Estimates, from a fitted model

Columns: ML-estimated melting point [K]; ML-estimated formation enthalpy [eV/atom]
La$_2$ZrO$_5$: 2600 -3.83
BaLi4O4: 1300 -2.08
KAsS$_2$ (P$\bar{1}$, triclinic): 700 -0.74
K$_5$Mo$_{21}$Na$_{23}$: 840 0.27
K0.52Cs0.48Cl: 930 -2.28
KH$_5$Se$_6$Cl$_2$O$_6$: 450 -0.76
TiCo$_{0.95}$Pd$_{0.05}$ (Pm$\bar{3}$m, cubic): 1700 -0.42
AuSe$_2$: 870 -0.05
Rb3NdCd2Br10: 840 -1.77
Sn3Sb2WO12: 1300 -1.82
I$_2$O$_7$: 460 -0.14
SbI5: 420 -0.17
SrFe$_5$O$_7$: 1700 -1.84
CoGe2: 1200 -0.14
CsInBr$_4$: 680 -1.44
K$_3$Rb$_2$Ca$_3$FeF$_{14}$: 1100 -3.42
Cs$_2$Tl$_4$Pb$_6$Br$_5$Cl$_{15}$: 650 -1.29
I41/amd YVS4: 1500 -1.42
GeCl$_2$ (P2$_1$/c, monoclinic): 400 -0.92
NaGa$_2$Cl$_7$: 430 -1.54
KCaCl$_3$: 970 -2.60
FeNiC2: 1400 0.10
FePtGe (P6$_3$/mmc, hexagonal): 1200 -0.32
GeBrN: 870 -0.40
SrO$_5$: 720 -1.01
NiSn$_2$: 1000 -0.24
Ho$_{26}$Ru$_8$P$_9$ (P4/mbm, tetragonal): 1600 -0.93
Ca0.58Ba0.42F2: 1500 -4.23
I$_4$S$_5$: 380 0.00
CaCd$_5$ (P6/mmm, hexagonal): 870 -0.23
SrICl: 980 -2.44
Pnma Ca3GaP3: 1600 -1.15